Estimates from a network trained on simulations for possibly hypothetical materials (not simulated directly)

[ML-r2SCAN meta-GGA] Pt5Pd6Co3Mn6 [Fmm2, #42]: lead of parallel spins over the best other order = -58 meV per magnetic atom
[ML-HSE06 hybrid DFT] ZnCaFe4O8 [F-43m]: lead of parallel spins over the best other order = -38 meV per magnetic atom
[ML-r2SCAN meta-GGA] AlMnGa2 [P4/mmm, #123]: lead of parallel spins over the best other order = -15 meV per magnetic atom
[ML-r2SCANh] Cr2Sb2O10BP [C2, #5]: lead of parallel spins over the best other order = -16 meV per magnetic atom
[ML-r2SCAN meta-GGA] Pa2CoN4 [I4/mmm, #139]: lead of parallel spins over the best other order = -6 meV per magnetic atom
[ML-r2SCAN meta-GGA] Co17Sn12Ru3Rh2 [Cm]: lead of parallel spins over the best other order = 1 meV per magnetic atom
[ML-r2SCAN meta-GGA] Mg3Ti12Fe [P4/mmm, #123]: lead of parallel spins over the best other order = -7 meV per magnetic atom
[ML-r2SCAN+U] Ru4NiZn3O12 [P21, #4]: lead of parallel spins over the best other order = -46 meV per magnetic atom
[ML-r2SCAN meta-GGA] Zr2CrTaCa2N2 [P63/mmc, #194]: lead of parallel spins over the best other order = -77 meV per magnetic atom
[ML-r2SCAN+U] Co2Ba2ClF7 [P21/m, #11]: lead of parallel spins over the best other order = -32 meV per magnetic atom
[ML-r2SCAN+U] K2VO8Nb2 [P4bm, #100]: lead of parallel spins over the best other order = -3 meV per magnetic atom
[ML-r2SCAN meta-GGA] PtCu7 [Fm-3m, #225]: lead of parallel spins over the best other order = 3 meV per magnetic atom